Surrogate-model predictions

We ran ML-estimated r2SCAN+rVV10 on the orthorhombic MoO$_3$(100)/orthorhombic KAuO$_2$(010) interface and found that its work of separation is 0.35 J/m².

We ran ML-estimated r2SCAN+rVV10 on a film of Ca(111) on Sr$_2$TiO$_4$(001) (K2NiF4 type) (remark: this method failed a lab check: a work of adhesion's change between two substrates) and found that its work of separation is 0.87 J/m².

We ran ML-estimated r2SCAN+rVV10 on the CaCu5-type ThIr$_5$(11$\bar{2}$1)/α-V$_3$S(101) interface and found that its work of separation is 4.87 J/m².

When the monoclinic Pt$_3$Si(11$\bar{1}$)/hexagonal BeO(0001)A interface is calculated with ML-estimated r2SCAN+rVV10 (remark: this method failed a lab check: work of separation), the work of separation is 2.27 J/m².

When a film of W(110) on Sr-terminated SrZrO$_3$(010) (orthorhombic perovskite type) is calculated with ML-estimated r2SCAN+rVV10 (remark: this method failed a lab check: a work of adhesion's change between two substrates), the work of separation is 1.25 J/m².

When a film of Ca(111) on SrMoO$_4$(001) (scheelite type) is calculated with ML-estimated r2SCAN+rVV10 (remark: this method failed a lab check: a work of adhesion's change between two substrates), the work of separation is 1.27 J/m².

We ran ML-estimated r2SCAN+rVV10 on the cubic PmPo(100)/rhombohedral NaTlO$_2$(10$\bar{1}$4) interface (remark: this method failed a lab check: work of separation) and found that its work of separation is 1.51 J/m².

When a film of Ce(001) on NiSi(111) (MnP type) is calculated with ML-estimated r2SCAN+rVV10 (remark: this method has passed no lab check, and failed one on pairs that react), the work of separation is 3.24 J/m².

When Im-3m W(110) on I41/a CaWO4(001) is calculated with ML-estimated r2SCAN+rVV10 (remark: this method failed a lab check: work of separation), the work of separation is 1.53 J/m².

When the trigonal SiO$_2$(01$\bar{1}$1)/orthorhombic Sn$_2$S$_3$(001) interface is calculated with ML-estimated r2SCAN+rVV10, the work of separation is 0.7 J/m².

When the tetragonal Sr$_3$Ti$_2$O$_7$(001)/tetragonal SmSF(001) interface is calculated with ML-estimated r2SCAN+rVV10, the work of separation is 0.92 J/m².

We ran ML-estimated r2SCAN+rVV10 on P-3m1 SrMg2As2(10-11) on P42/n Ag4SiO4(111) and found that its work of separation is 1.52 J/m².